Estimated by a model fitted to DFT

Re(0001) on CaSnO3(001) was studied in estimated r2SCAN+rVV10 (remark: this method failed a lab check: a work of adhesion's change between two substrates), where its work of separation equals 2.31 J/m². Pm-3m YPd3(111) on P63/mmc Hf(10-11) was studied in estimated r2SCAN+rVV10, where its work of separation equals 3.67 J/m². Within estimated r2SCAN+rVV10, P63/mmc PtSb(10-11) on P63/mmc BN(0001) (remark: this method failed a lab check: work of separation) is found to have a work of separation of 0.39 J/m². a MgPd(100) [Pm-3m]/Cu3NbS4(100) [P-43m] junction was studied in estimated r2SCAN+rVV10 (remark: this method failed a lab check: work of separation), where its work of separation equals 1.3 J/m². Within estimated r2SCAN+rVV10, a HfB2(11-20) [P6/mmm]/Cu6Sn5(001) [C2/c] junction is found to have a work of separation of 3.39 J/m². Within estimated r2SCAN+rVV10, a Li(110) [Im-3m]/LaRu2(110) [Fd-3m] junction is found to have a work of separation of 1.88 J/m². Within estimated r2SCAN+rVV10, an Al2O3(100) [C2/m]/Ba2SnO4(001) [I4/mmm] junction is found to have a work of separation of 0.68 J/m². Within estimated r2SCAN+rVV10, a CoSi2(111) [Fm-3m]/TiSi2(010) [Cmcm] junction is found to have a work of separation of 3.04 J/m². Fd-3m Ca2Ta2O7(110) on R-3m RbSmO2(10-14) was studied in estimated r2SCAN+rVV10, where its work of separation equals 0.91 J/m². Within estimated r2SCAN+rVV10, a SeO2(100) [P4_2/mbc]/Se(10-10) [P3_121] junction is found to have a work of separation of 0.23 J/m². Pm-3m ErMg(110) on Pnnm RuAs2(001) was studied in estimated r2SCAN+rVV10 (remark: this method failed a lab check: work of separation), where its work of separation equals 3.36 J/m². a ScAl3(110) [Pm-3m]/PbTiO3(100) [P4mm] junction was studied in estimated r2SCAN+rVV10 (remark: this method failed a lab check: work of separation), where its work of separation equals 2.2 J/m². I4/mmm In(001) on Pnma TiSi(210) was studied in estimated r2SCAN+rVV10, where its work of separation equals 1.47 J/m². Sr(111) on HfN(001) was studied in estimated r2SCAN+rVV10 (remark: this method has passed no lab check, and failed one on pairs that react), where its work of separation equals 1.05 J/m². Within estimated r2SCAN+rVV10, a TaNi3(010) [Pmmn]/Pt(110) [Fm-3m] junction is found to have a work of separation of 5.35 J/m². Within estimated r2SCAN+rVV10, Pmmn Cu3Ge(001) on Fm-3m KH(100) (remark: this method failed a lab check: work of separation) is found to have a work of separation of 0.85 J/m².